Estimates for ideal, clean interfaces

compound; theory; remark; work of separation [J/m^2]
NbB2 (0001) covered by Y5Si3 (0001); ML-estimated r2SCAN+rVV10; -; 3.8
Os (0001) coating on NiSi2 (110); ML-estimated r2SCAN+rVV10; this method has passed no lab check, and failed one on pairs that react; 4.2
PrPt2 (100) covered by Ir2P (100); ML-estimated r2SCAN+rVV10; -; 4.3
MoN (10-11) covered by V (100); ML-estimated r2SCAN+rVV10; -; 4.9
Fm-3m Co(100) on Pm-3m TbZn(100); ML-estimated r2SCAN+rVV10; -; 4
AlInAs2 (100) [zincblende (110)] covered by Nb3Si2 (110); ML-estimated r2SCAN+rVV10; this method failed a lab check: work of separation; 2.5
Os (0001) covered by TaO2 (100); ML-estimated r2SCAN+rVV10; -; 2.3
Pt (100) covered by NiAs (10-11); ML-estimated r2SCAN+rVV10; -; 3.4